Properties predicted by machine learning for known or invented materials

With ML-DFT-r2SCAN, we obtain for Cs2RuNO5C2Cl3 (P-1, #2) a splitting of the top two valence bands of 0.005 eV.
Calculations on InGaZnTeSe3 (P1, #1) with ML-r²SCAN+rVV10 yield a splitting of the top two valence bands of 0.091 eV.
Calculations on Cs3MoOS4H (P3221, #154) with ML-r²SCAN+rVV10 yield a splitting of the top two valence bands of 0.003 eV.
With ML-r²SCAN+rVV10, we obtain for C7H13NO2Se2 (P21, #4) a splitting of the top two valence bands of 0.002 eV.
With ML-DFT-r2SCAN, we obtain for NaSH (P21/m, #11) a splitting of the top two valence bands of 0.010 eV.
With ML-DFT-r2SCAN, we obtain for AlNa2CsO3 (C2/m, #12) a splitting of the top two valence bands of 0.015 eV.
Calculations on BeCaKBr5 (C2/c, #15) with ML-r²SCAN+rVV10 yield a splitting of the top two valence bands of 0.006 eV.
Calculations on K2ICl (R-3m) with ML-r²SCAN+rVV10 yield a splitting of the top two valence bands of 0.003 eV.
Calculations on Ga6Sr5O14 (P21/c, #14) with ML-r²SCAN+rVV10 yield a splitting of the top two valence bands of 0.000 eV.
With ML-DFT-r2SCAN, we obtain for LiNbSiO5 (P21/c) a splitting of the top two valence bands of 0.002 eV.
With ML-r²SCAN+rVV10, we obtain for C18H17NO (P-1, #2) a splitting of the top two valence bands of 0.040 eV.
Calculations on H20C18IN3O3 (C2, #5) with ML-r²SCAN+rVV10 yield a splitting of the top two valence bands of 0.032 eV.
With ML-DFT-r2SCAN, we obtain for Ba2BiTaO6 (Fm-3m) a splitting of the top two valence bands of 1.731 eV.
With ML-r²SCAN+rVV10, we obtain for InPbTe2 (P4/mmm, #123) a splitting of the top two valence bands of 0.593 eV.
With ML-DFT-r2SCAN, we obtain for ScSi3N5 (P63/mmc, #194) a splitting of the top two valence bands of 0.311 eV.
With ML-r²SCAN+rVV10, we obtain for TiCsSeTe2 (P-1, #2) a splitting of the top two valence bands of 0.287 eV.
Calculations on CeAg3S3Br (R3m, #160) with ML-r²SCAN+rVV10 yield a splitting of the top two valence bands of 0.048 eV.
Calculations on YLuO3 (Imma, #74) with ML-DFT-r2SCAN yield a splitting of the top two valence bands of 0.176 eV.
Calculations on Ba2OClF (Cmme, #67) with ML-r²SCAN+rVV10 yield a splitting of the top two valence bands of 0.012 eV.
With ML-DFT-r2SCAN, we obtain for Hf2Y2Te7 (R3, #146) a splitting of the top two valence bands of 0.008 eV.
With ML-r²SCAN+rVV10, we obtain for TaRbI6 (R-3, #148) a splitting of the top two valence bands of 0.002 eV.
Calculations on C3H9NSeSi (P21/c) with ML-r²SCAN+rVV10 yield a splitting of the top two valence bands of 0.001 eV.
With ML-r²SCAN+rVV10, we obtain for C14H18CoN12O8 (P-1, #2) a splitting of the top two valence bands of 0.072 eV.
With ML-r²SCAN+rVV10, we obtain for C12H10K2Hf4O10 (P21/m, #11) a splitting of the top two valence bands of 0.006 eV.